Estimates from a network trained on simulations for possibly hypothetical materials

[ML-HSE] NaYP2S6 in P-1, Y on P's site (remark: further charges may be stable): transition level above valence band (0/-1) = 1.82 eV
[ML-r²SCAN+rVV10 with HSE06 band edges] ordered GeSe0.5S0.5 in P2_1/m, Sb_Ge (remark: further charges may be stable): transition level above valence band (0/-1) = 1.15 eV
[ML-DD-RSH-CAM] BaZn2(PO4)2 in P2_1/c, K_Ba (remark: further charges may be stable): transition level above valence band (0/-1) = 2.45 eV
[ML-r²SCAN+rVV10 with HSE06 band edges] VBO4 in P2_1/c, O_i (remark: further charges may be stable): transition level above valence band (0/-1) = 2.98 eV
[ML-DD-RSH-CAM] BeSiAsP in I2_12_12_1, V_As (remark: further charges may be stable): transition level above valence band (0/-1) = 1.44 eV
[ML-r²SCAN+rVV10 with HSE06 band edges] WS2 (tungsten disulfide) in R3m, V_W (remark: further charges may be stable): transition level above valence band (0/-1) = 0.31 eV
[ML-r²SCAN+rVV10 with HSE06 band edges] K3BiAs2 in C2/c, interstitial H (remark: further charges may be stable): transition level above valence band (0/-1) = 0.73 eV
[ML-r²SCAN with HSE06 band edges] BaUPO2 in Cmcm, interstitial Ba (remark: further charges may be stable): transition level above valence band (0/-1) = 1.56 eV
[ML-HSE] Ge7Si25 in P1, Ga_Ge (remark: further charges may be stable): transition level above valence band (0/-1) = 0.02 eV
[ML-HSE] La3InO6 in Cmc2_1, Mg_In (remark: further charges may be stable): transition level above valence band (0/-1) = 0.86 eV
[ML-DD-RSH-CAM] Ag2CdGeSe4 in I-42m, vanadium incorporated on the Ge sublattice (remark: further charges may be stable): transition level above valence band (0/-1) = 0.56 eV
[ML-DD-RSH-CAM] Zn2SnSe4 in I-4, Li_Sn (remark: further charges may be stable): transition level above valence band (0/-1) = 0.85 eV